Machine-learning estimates, not calculations

zinc-blende cadmium telluride in F-43m, V(Te)–Sc(Cd) center
functional: surrogate HSE06
remark: shallow levels aren't counted
(3+/+) CTL above the VBM: 0.72 eV

bixbyite In2O3 in Ia-3, Na on In's site next to interstitial N
functional: ML-predicted HSE06
remark: shallow levels aren't counted
(+/0) CTL above the VBM: 1.41 eV

alpha-alumina in R-3c, V(Al)–Na(Al) center
functional: ML-predicted HSE06
remark: shallow levels aren't counted
(0/-) CTL above the VBM: 1.74 eV

bixbyite scandium oxide, Mn(i)–V(O) center
functional: estimated HSE06
remark: shallow levels aren't counted
(5+/4+) CTL above the VBM: 1.27 eV

3C-silicon carbide, Cl(C)–C(Si) center
functional: ML-HSE06
remark: shallow levels aren't counted
(2+/+) CTL above the VBM: 1.52 eV

HfSiO4 in I41/amd, In on Si's site next to Ti on Hf's site
functional: estimated HSE06
remark: shallow levels aren't counted
(-/2-) CTL above the VBM: 4.32 eV

cubic magnesium oxide in Fm-3m, C(Mg)–As(O) center
functional: ML-HSE06
remark: shallow levels aren't counted
(+/-) CTL above the VBM: 4.75 eV

monoclinic hafnium oxide, Mn(i)–Li(i) center
functional: estimated HSE06
remark: shallow levels aren't counted
(-/2-) CTL above the VBM: 5.61 eV

diamond cubic silicon, Au(Si)–Al(Si) center
functional: surrogate HSE06
remark: shallow levels aren't counted
(0/-) CTL above the VBM: 0.61 eV

zinc-blende SiGe in F-43m, vacancy of Ge next to interstitial Na, an ordered alloy
functional: estimated HSE06
remark: shallow levels aren't counted
(-/2-) CTL above the VBM: 0.76 eV

w-aluminum nitride, Zr(Al)–Ta(Al) center
functional: surrogate HSE06
remark: shallow levels aren't counted
(0/-) CTL above the VBM: 4.92 eV

cubic boron nitride in F-43m, C(i)–As(N) center
functional: ML-HSE06
remark: shallow levels aren't counted
(0/-) CTL above the VBM: 4.27 eV

β-gallium oxide in C2/m, N(O)–C(O) center
functional: ML-estimated HSE06
remark: shallow levels aren't counted
(5+/4+) CTL above the VBM: 0.65 eV

monoclinic zirconia, Co(i)–Mg(Zr) center
functional: surrogate HSE06
remark: shallow levels aren't counted
(0/-) CTL above the VBM: 3.26 eV

HfZrO4 in Pc, La on Hf's site next to Li on Zr's site, an ordered alloy
functional: estimated HSE06
remark: shallow levels aren't counted
(+/0) CTL above the VBM: 0.64 eV

wurtzite BeO in P63mc, vacancy of Be next to interstitial Cu
functional: estimated HSE06
remark: shallow levels aren't counted
(+/0) CTL above the VBM: 1.77 eV